Provenance: each value below was estimated by a machine-learned model emulating the named method, and none was calculated or measured. Some random noise has been added.

Result for the Nb interstitial at the plane of contact between Pt2Ge (Fe2P type) and Si(111) (remark: an idealized interface), estimated r2SCAN level, energy of segregation (dopant at the optimal interface site minus dopant in the semiconductor): -1.8 eV.
The value we adopt for the estimated r2SCAN minimum segregation energy (interface minus semiconductor interior, at the most favourable site) of Se on a host lattice site at the buried interface of Zr6FeAl2-covered Si(001) (remark: an idealized interface) is -3.5 eV.
For a single Pd interstitial placed at the Li (bcc)-on-Si(111) interface (remark: an idealized interface), the interface segregation energy at the estimated r2SCAN level of theory is about -1.6 eV.
Next is a complex of C occupying one B site and Nb at a site normally held by B at nearest-neighbour separation in BAs, where estimated HSE06 puts the pair binding energy (neutral charge states, negative if unbound) at 1.0 eV.
Next is an extra Hf atom between lattice sites at the Ta2Ni/Si(111) interface (remark: an idealized interface), where estimated r2SCAN puts the interface segregation energy (lowest-energy interface site minus semiconductor bulk site) at -3.11 eV.
Method: estimated r2SCAN+rVV10; property: work of separation after relaxation; structure: the AgMg(110)/N-ended Ta2N(11-21) (ε-Fe2N structure) interface with 5.9e14 atoms/cm² of Al (remark: this method has passed no lab check, and failed one on pairs that react); value: about 1.70 J/m2.
In the estimated HSE06 description of an interstitial B atom attached to the dopant-decorated vacancy S2V in silicon (remark: all defects neutral), the binding energy of the added interstitial is 3.22 eV.
The estimated HSE06 data give the pair stabilization energy (energy saved by combining two neutral defects into a neutral complex) for a pair of adjacent defects in quartz-type GeO2 comprising the Ag_i defect and Se at a site normally held by O as about -0.1 eV.
Our estimated HSE06 estimate of the binding energy (separated minus paired, all defects neutral) for one Li atom in an interstitial position next to a single As atom replacing F in CaF2 (Fm-3m) is 4.5 eV.
At the estimated HSE06 level, the defect binding energy (pair and separate parts all uncharged, positive means bound) for an interstitial Mn atom immediately neighbouring a single As atom replacing O in LaAlO3 (R-3c) is about 4.0 eV.
